Machine-learning estimates, not calculations

compound & functional & remark & ideal work of separation [J/m²] \\
\hline
Cmcm TiSi2(021) on Pm-3m FeNi3(110) & surrogate r²SCAN+rVV10 & - & 4.35 \\
rhombohedral NaTmS$_2$(0001) with a tetragonal TaAs(103) overlayer & surrogate r²SCAN+rVV10 & this method failed a lab check: work of separation & 0.31 \\
cubic Nb$_3$Ge(100) with a β-W(110) overlayer & surrogate r²SCAN+rVV10 & - & 5.2 \\
orthorhombic Sn$_2$S$_3$(101) with a tetragonal Pt$_3$Ge(112) overlayer & surrogate r²SCAN+rVV10 & this method failed a lab check: work of separation & 1.21 \\
tetragonal CuAu(101) with a rhombohedral PdCoO$_2$(0001) overlayer & surrogate r²SCAN+rVV10 & - & 3.78 \\
orthorhombic CrB(021) with a fcc Ag(111) overlayer & surrogate r²SCAN+rVV10 & - & 2.77 \\
trigonal Ge$_2$As$_2$Te$_5$(0001) with an orthorhombic Y$_3$Ge$_4$(001) overlayer & surrogate r²SCAN+rVV10 & this method failed a lab check: work of separation & 1 \\
olivine-type Ca$_2$GeO$_4$(100) with a WC-type ZrTe(11-20) overlayer & surrogate r²SCAN+rVV10 & this method failed a lab check: work of separation & 0.89 \\
Pnma PtGe(001) on P42/mnm RuO2(100) & surrogate r²SCAN+rVV10 & - & 1.49 \\
orthorhombic V$_3$B$_4$(001) with an α2-Ti$_3$Al(10-10) overlayer & surrogate r²SCAN+rVV10 & - & 5.04 \\
I41/a ZrGeO4(001) on R-3m SrZrN2(10-14) & surrogate r²SCAN+rVV10 & - & 1.88 \\
monoclinic Pd$_7$Se$_2$(001) with a tetragonal Y$_2$BiO$_2$(001) overlayer & surrogate r²SCAN+rVV10 & - & 3.22 \\
Pb(001)/LaGaO$_3$(010) stack & surrogate r²SCAN+rVV10 & this method failed a lab check: a work of adhesion's change between two substrates & 1.18 \\
tetragonal MnIr(112) with a cubic SrPd$_2$(110) overlayer & surrogate r²SCAN+rVV10 & - & 3.52 \\
orthorhombic MgSiN$_2$(100) with a fcc Cu(100) overlayer & surrogate r²SCAN+rVV10 & this method failed a lab check: work of separation & 1.87 \\
fcc Pt(110) with a fcc Al(110) overlayer & surrogate r²SCAN+rVV10 & - & 6.45 \\